Estimates for ideal, clean interfaces

La (001) bonded to Ni2B (101) by ML-estimated r²SCAN+rVV10 (remark: this method has passed no lab check, and failed one on pairs that react) → work of separation 3.46 J/m²
R-3m RbErS2(10-11) on F-43m YPtSb(110) by ML-estimated r²SCAN+rVV10 → work of separation 1.02 J/m²
NbAs (101) deposited on SrS (100) by ML-estimated r²SCAN+rVV10 (remark: this method failed a lab check: work of separation) → work of separation 0.63 J/m²
Cmcm CaAg(010) on Pnma BaI2(100) by ML-estimated r²SCAN+rVV10 (remark: this method failed a lab check: work of separation) → work of separation 0.45 J/m²
Cmcm HfSi2(021) on P-3m1 Ag2F(01-11) by ML-estimated r²SCAN+rVV10 → work of separation 1.77 J/m²
Pm-3m LaZn(100) on P-4m2 HgCdTe2(100) [zincblende (110)] by ML-estimated r²SCAN+rVV10 (remark: this method failed a lab check: work of separation) → work of separation 2.11 J/m²
Hf5Al3N (10-10) deposited on InSb (110) by ML-estimated r²SCAN+rVV10 (remark: this method failed a lab check: work of separation) → work of separation 1.77 J/m²
TaC (100) deposited on LaCu2 (10-11) by ML-estimated r²SCAN+rVV10 → work of separation 2.1 J/m²